# Output of a DFT surrogate for materials that may not exist (not calculations)

- RhSeF (P3m1): ML-r2SCAN+rVV10 ab-plane hole mass 1.38 m_e
- Zn2Ag2SiO5 (P6_3): ML-r2SCAN meta-GGA ab-plane hole mass 4.5 m_e
- RbNaIn2Cl6 (R3): ML-r2SCAN+rVV10 ab-plane hole mass 3.13 m_e
- Tc2SrBaH18 (P-4): ML-r2SCAN meta-GGA ab-plane hole mass 6.5 m_e
- IrNaKBr6 (P-31c): ML-r2SCAN+rVV10 ab-plane hole mass 6.9 m_e
- LuLiO2 (R-3m): ML-r2SCAN meta-GGA ab-plane hole mass 2.55 m_e
- Ni2KSe3 (R-3m): ML-r2SCAN meta-GGA ab-plane hole mass 2.21 m_e
- Ba2TeF2 (I4/mmm): ML-r2SCAN+rVV10 ab-plane hole mass 0.63 m_e
- MgBaRbKBr2Cl4 (P4mm): ML-r2SCAN+rVV10 ab-plane hole mass 2.04 m_e
- RbK3Cl4O12 (R32): ML-r2SCAN meta-GGA ab-plane hole mass 16.2 m_e
- Th2Ca3S7 (R-3c): ML-r2SCAN+rVV10 ab-plane hole mass 1.91 m_e
- BiGeAsO6 (P-31c): ML-r2SCAN meta-GGA ab-plane hole mass 0.77 m_e
- NiTi4P6O24 (R-3): ML-r2SCAN+U ab-plane hole mass 5.4 m_e
- Ba8SrSb6 (P6_3/m): ML-r2SCAN+rVV10 ab-plane hole mass 1.43 m_e
- Sc4Te3Se3 (R3m): ML-r2SCAN+rVV10 ab-plane hole mass 0.40 m_e
- Bi3CrSc4O12 (R-3c): ML-r2SCAN+U ab-plane hole mass 4.5 m_e
- TlYBa3GeBr12 (P3): ML-r2SCAN+rVV10 ab-plane hole mass 4.4 m_e
- In2ScRbBr6 (R-3): ML-r2SCAN+rVV10 ab-plane hole mass 2.78 m_e
- Mn3BeO7 (R-3): ML-r2SCAN+U ab-plane hole mass 7.0 m_e
- NbTaLi2O6 (R3): ML-r2SCAN meta-GGA ab-plane hole mass 2.43 m_e
- Mg2K2FrF7 (I4/mmm): ML-r2SCAN meta-GGA ab-plane hole mass 5.1 m_e
- SrRhB2O6 (R-3): ML-r2SCAN meta-GGA ab-plane hole mass 3.3 m_e
- NiFrI3 (P6_3/mmc): ML-r2SCAN+U+rVV10 ab-plane hole mass 1.05 m_e
- LiRa4Bi3O (I4/mcm): ML-r2SCAN+rVV10 ab-plane hole mass 0.97 m_e